Neural-network predictions for materials that may not exist (not calculations)

Calculations on a Pb$_{0.5}$Ba$_{0.5}$SnO$_3$/AgTaO$_3$ heterostructure on BiInO$_3$(001) with an ML model of a dielectric-dependent hybrid + SOC (remark: this method failed a lab check) yield a hole barrier from the first layer into the second of -0.47 eV.